Surrogate-model predictions

According to ML-estimated r2SCAN+rVV10, a 413 MAX phase AlTi4N3(0001)/rhombohedral Ti8C5(01-15) junction has an ideal work of separation (W_sep) of 3.88 J m-2. According to ML-estimated r2SCAN+rVV10, a chalcopyrite CuBS2(101)/monoclinic TaON(100) junction has an ideal work of separation (W_sep) of 0.75 J m-2. At the ML-estimated r2SCAN+rVV10 level, P63/mmc LiO(0001) on 4H SiC(0001)A shows an ideal work of separation (W_sep) of 4.61 J m-2. According to ML-estimated r2SCAN+rVV10, a tetragonal ZrSiSe(001)/tetragonal TiAl3(001) junction has an ideal work of separation (W_sep) of 1.36 J m-2. According to ML-estimated r2SCAN+rVV10, I4/mmm In(101) on P63/mmc Zr(10-10) has an ideal work of separation (W_sep) of 2.52 J m-2. At the ML-estimated r2SCAN+rVV10 level, a tetragonal CuAu(101)/C49 ZrSi2(010) junction shows an ideal work of separation (W_sep) of 2.92 J m-2. At the ML-estimated r2SCAN+rVV10 level, an orthorhombic Ta5B6(010)/orthorhombic Ti9Se2(010) junction shows an ideal work of separation (W_sep) of 3.64 J m-2. At the ML-estimated r2SCAN+rVV10 level, I41/a CaWO4(001) on Pna21 MgSiN2(010) shows an ideal work of separation (W_sep) of 2.36 J m-2. According to ML-estimated r2SCAN+rVV10, a L10 NbIr(101)/orthorhombic ScAlN2(110) [wurtzite (10-10)] junction (remark: this method failed a lab check: work of separation) has an ideal work of separation (W_sep) of 3.31 J m-2. According to ML-estimated r2SCAN+rVV10, an orthorhombic ZrPtGe(101)/orthorhombic MoP2(010) junction has an ideal work of separation (W_sep) of 2.18 J m-2. At the ML-estimated r2SCAN+rVV10 level, a hexagonal Ti2GaC(0001)/tetragonal SrCu2O2(100) junction (remark: this method failed a lab check: work of separation) shows an ideal work of separation (W_sep) of 2.75 J m-2. At the ML-estimated r2SCAN+rVV10 level, a trigonal IrGe4(0001)/trigonal PtSe2(0001) junction shows an ideal work of separation (W_sep) of 0.96 J m-2. At the ML-estimated r2SCAN+rVV10 level, a hexagonal MnAs(10-10)/cubic BaF2(111) junction (remark: this method failed a lab check: work of separation) shows an ideal work of separation (W_sep) of 0.45 J m-2. According to ML-estimated r2SCAN+rVV10, a hexagonal HfB2(11-20)/cubic La(111) junction has an ideal work of separation (W_sep) of 3.39 J m-2. At the ML-estimated r2SCAN+rVV10 level, an orthorhombic Ni3B(010)/α-B6O(10-11) junction (remark: this method failed a lab check: work of separation) shows an ideal work of separation (W_sep) of 4.1 J m-2. At the ML-estimated r2SCAN+rVV10 level, a cubic ZnSe2(110)/cubic Ar(110) junction shows an ideal work of separation (W_sep) of 0.17 J m-2. At the ML-estimated r2SCAN+rVV10 level, a tetragonal Mo3B2(201)/half-Heusler LiZnN(110) junction (remark: this method failed a lab check: work of separation) shows an ideal work of separation (W_sep) of 2.96 J m-2. At the ML-estimated r2SCAN+rVV10 level, a hexagonal CrSi2(10-10)/tetragonal BaTiO3(210) junction shows an ideal work of separation (W_sep) of 1.98 J m-2. At the ML-estimated r2SCAN+rVV10 level, a tetragonal Ca2ZnN2(001)/tetragonal PtS(110) junction shows an ideal work of separation (W_sep) of 1.27 J m-2. At the ML-estimated r2SCAN+rVV10 level, Fd-3m ScNi2(111) on C2/m As2Te3(100) (remark: this method failed a lab check: work of separation) shows an ideal work of separation (W_sep) of 2.71 J m-2. According to ML-estimated r2SCAN+rVV10, a tetragonal MnF2(100)/cubic CdTe(100) junction has an ideal work of separation (W_sep) of 0.33 J m-2. At the ML-estimated r2SCAN+rVV10 level, a γ′-Cu3Al(100)/cubic RuAl(100) junction shows an ideal work of separation (W_sep) of 4.23 J m-2. According to ML-estimated r2SCAN+rVV10, an AlB2-type ThNi2(10-11)/C15 LuIr2(100) junction has an ideal work of separation (W_sep) of 3.62 J m-2. According to ML-estimated r2SCAN+rVV10, a cubic CoAl(100)/tetragonal ZnF2(101) junction (remark: this method failed a lab check: work of separation) has an ideal work of separation (W_sep) of 2.16 J m-2. At the ML-estimated r2SCAN+rVV10 level, a hexagonal LaGa2(0001)/TaN(10-10) [P-6m2] junction shows an ideal work of separation (W_sep) of 2.79 J m-2. At the ML-estimated r2SCAN+rVV10 level, a cubic TmMg(110)/orthorhombic ScGe(010) junction shows an ideal work of separation (W_sep) of 1.87 J m-2. At the ML-estimated r2SCAN+rVV10 level, a cubic ZrB12(111)/γ-AgI(111)B junction (remark: this method failed a lab check: work of separation) shows an ideal work of separation (W_sep) of 0.9 J m-2. According to ML-estimated r2SCAN+rVV10, a fcc Cu(100)/orthorhombic SrBi2Ta2O9(100) junction (remark: this method failed a lab check: work of separation) has an ideal work of separation (W_sep) of 1.27 J m-2. At the ML-estimated r2SCAN+rVV10 level, an orthorhombic Co2Si(001)/ferroelectric orthorhombic HfO2(210) junction (remark: this method failed a lab check: work of separation) shows an ideal work of separation (W_sep) of 1.48 J m-2. At the ML-estimated r2SCAN+rVV10 level, P63/mcm Ta5N6(0001) on Fm-3m K2O(111) (remark: this method failed a lab check: work of separation) shows an ideal work of separation (W_sep) of 1.45 J m-2. At the ML-estimated r2SCAN+rVV10 level, a L12 ThRh3(111)/hexagonal Zr(0001) junction shows an ideal work of separation (W_sep) of 4.36 J m-2. According to ML-estimated r2SCAN+rVV10, a hexagonal ZrB2(11-20)/cubic BaO(100) junction (remark: this method failed a lab check: work of separation) has an ideal work of separation (W_sep) of 1.49 J m-2.